Estimated by a model fitted to DFT

ML-predicted r2SCAN+rVV10 predicts that a perovskite YScO$_{3}$(001)/cubic NaCl(100) stack has an interface separation energy of 0.62 J m-2. ML-predicted r2SCAN+rVV10 gives Pm-3m NbRh3(100) on P21/m HfSe3(001) (remark: this method failed a lab check: work of separation) an interface separation energy of 2.16 J m-2. ML-predicted r2SCAN+rVV10 gives I4/mmm In(101) on I-42d ZnGeAs2(100) (remark: this method failed a lab check: work of separation) an interface separation energy of 1.18 J m-2. ML-predicted r2SCAN+rVV10 gives an orthorhombic ScGe(001)/cementite-type Cr$_{3}$C(011) stack an interface separation energy of 3.55 J m-2. ML-predicted r2SCAN+rVV10 predicts that a 4H SiC(0001)A/hexagonal Ba$_{4}$Ta$_{2}$O$_{9}$(0001) stack has an interface separation energy of 0.89 J m-2. ML-predicted r2SCAN+rVV10 gives an orthorhombic SrHfO$_{3}$(010)/hexagonal InGaO$_{3}$(11$\bar{2}$0) stack an interface separation energy of 2.2 J m-2. ML-predicted r2SCAN+rVV10 predicts that I41/amd WB(001) on I4/m Ta4N5(001) has an interface separation energy of 3.35 J m-2. ML-predicted r2SCAN+rVV10 predicts that a tetragonal Fe$_{2}$B(211)/B2 TiRe(100) stack has an interface separation energy of 4.82 J m-2. ML-predicted r2SCAN+rVV10 predicts that an orthorhombic Sr$_{3}$As$_{4}$(110)/tetragonal CdSnAs$_{2}$(100) stack has an interface separation energy of 0.94 J m-2. ML-predicted r2SCAN+rVV10 predicts that a CsCl-type HoHg(110)/monoclinic Pd$_{5}$B$_{2}$(100) stack has an interface separation energy of 3.29 J m-2. ML-predicted r2SCAN+rVV10 gives a hexagonal ScB$_{2}$(0001)/cubic SrF$_{2}$(111) stack (remark: this method failed a lab check: work of separation) an interface separation energy of 0.78 J m-2. ML-predicted r2SCAN+rVV10 predicts that an orthorhombic CoB(210)/CsCl-type NdCd(110) stack has an interface separation energy of 3.09 J m-2. ML-predicted r2SCAN+rVV10 gives a hexagonal Tm(10$\bar{1}$1)/AuCu3-type TmIn$_{3}$(110) stack an interface separation energy of 2.47 J m-2. ML-predicted r2SCAN+rVV10 predicts that P4/nmm PbClF(001) on F-43m CuI(110) has an interface separation energy of 0.28 J m-2. ML-predicted r2SCAN+rVV10 gives a zircon-type CaCrO$_{4}$(100)/zircon-type TbAsO$_{4}$(100) stack an interface separation energy of 1.39 J m-2. ML-predicted r2SCAN+rVV10 gives a hexagonal Nb$_{3}$S$_{4}$(11$\bar{2}$0)/tetragonal NbP(001) stack an interface separation energy of 2.51 J m-2.